Machine-learning estimates for real and hypothetical materials.

ML-r2SCAN+U run on BiCoPtSe6 (space group P-31c) finished: density of states at the Fermi energy including spin-orbit interaction = 0.226 per eV per atom
ML-r²SCAN run on PbZnC (space group P-3) finished: net magnetic moment μ = 0.000 μB per atom
ML-r2SCAN+rVV10 shifted to the HSE06 gap run on LiAuBr4 (space group C2/c) finished: optical absorption coefficient for vertical transitions at a wavelength of 589 nm = 1.3 per μm
ML-r²SCAN run on V₂Mg₃O₃S₄ (space group P6₃) finished: vib. free energy (50 K) = 55.4 meV per atom
ML-r2SCAN+rVV10 run on Ra₃Ba₉Se₄S₆O₂ (space group R-3m) finished: predicted direct gap E_g,dir with spin-orbit coupling included = 2.33 eV
ML-r²SCAN run on LaSbO₄ (lanthanum orthoantimonate) (space group Cmc2₁) finished: longitudinal sound velocity = 5.70 km/s
ML-r²SCAN run on Zn₅Pd₆Nb (space group Cmmm) finished: real part of the relative permittivity at 633 nm = -0.1
ML-r²SCAN run on Y2CuPd3Ga4 (space group P-4m2) finished: wavelength of the dip in reflectivity = 404 nm